These calculated values have been blurred a little, so none is exact.

The ΔΦ_Bn that approximate HSE06 (VASP, unrelaxed, k points: 4) assigns to As for Si in the film (site 8, with 6 Ti and 2 Si as neighbours) at a contact of amorphous Ti0.62Si0.38 on Si, sample 1 is about 0.02 eV.
[approximate HSE06] The association energy for neutral defects (positive = bound) for the vacancy-Y pair (VO–YLa) in A-lanthanum sesquioxide is about 0.2 eV.
The approximate HSE06 data give the E_rel (As site, In₀.₂₅Ga₀.₇₅As interior, main interface site = 0) for the In₀.₂₅Ga₀.₇₅As/GaAs(001) heterostructure with an interfacial As atom replaced by Bi (2D concentration of 1.56×10¹⁴ atoms per cm²) as 0.00 eV.
The approximate r²SCAN with hybrid band edges data give the electron tunneling barrier for an amorphous Zr₀.₈La₀.₂O₁.₉/1L WSe₂ gate stack (remark: a learned potential made the glass; this method failed its lab check) as 1.89 eV.
Question: For the InₓGa₁₋ₓAs (x = 0.5625)/AlAs₁₋ₓSbₓ (x = 0.5625) heterojunction, pseudomorphic on InP(110), what is the VBO (In₀.₅₆₂₅Ga₀.₄₃₇₅As relative to AlAs₀.₄₃₇₅Sb₀.₅₆₂₅) in approximate HSE06 + spin-orbit coupling? Answer: about 0.0 eV.
The short answer is that the approximate HSE06 metastable (2+/+) level's depth below the conduction band minimum for the F-N pair (Fᵢ–N_{C}) in 4H-carborundum (#186) is about 1.94 eV.
Approximate HSE06 predicts the E_m along [1 0 1] for interstitial Ga (Gaᵢ) diffusion in monoclinic zirconium(IV) oxide (#14, +1 charge state) to be 2.79 eV.
Property: association energy for Mg_{Al}⁰ + N_{O}³⁺ -> (Mg_{Al}–N_{O})³⁺ (positive = bound); system: the N-Mg pair (NO–MgAl) in alpha-aluminum(III) oxide; approximate r²SCAN value: about 1.5 eV.
The approximate r²SCAN+rVV10 with HSE06 band edges result for the electron Schottky barrier of I4/m Nb5Se4(100) on Imma Ca3GeO(121) (remark: this method failed a lab check: a barrier's change between two metals on one substrate) is 1.3 eV.
With approximate r²SCAN, the ΔE relative to the closest pair (lowest found, q = 0, d = 4.46 Å) for the La-F pair (LaHf–FO) in hafnium(IV) oxide (#29) is 0.18 eV.
The approximate HSE06 functional places the VBO (AlAs relative to GaAs) for the interface of AlAs on GaAs(001) at about -0.39 eV.
Checked the approximate HSE06 association energy for neutral defects (positive = bound) for the P-C pair (PSi–CSi) in beta-trisilicon tetranitride and got 2.06 eV.
The approximate r²SCAN+rVV10 with HSE06 band edges functional places the CBO (WSi₂N₄ relative to MoSeS) for the 2D heterostructure WSi₂N₄/MoSeS at about 1.69 eV.
Method: approximate HSE06; property: association energy for E_F = E_v + E_g/2 (positive = bound); structure: Ti on Si's site next to a vacancy of Si in 4H-SiC (P63mc) (remark: Ti_Si–v_Si(-1) can rearrange into a lower defect; Ti_Si–v_Si can rearrange into a lower defect; v_Si can rearrange into a lower defect); value: 0.4 eV.
With exchange and correlation described by approximate dielectric-dependent hybrid + spin-orbit coupling, the CBO (Sr₀.₅Ca₀.₅TiO₃ relative to NaSbO₃) for the NaSbO₃/SrₓCa₁₋ₓTiO₃ (x = 0.5) heterojunction, pseudomorphic on Sr₀.₅Ca₀.₅TiO₃(001) (remark: this method failed a lab check: barrier for electrons) is 1.07 eV.
For 1L PdS₂ in contact with Pt (111) (remark: the sheet didn't stay whole), the work per unit area to rigidly separate the interface at the approximate r²SCAN+rVV10 level of theory is about 1.81 J/m2.
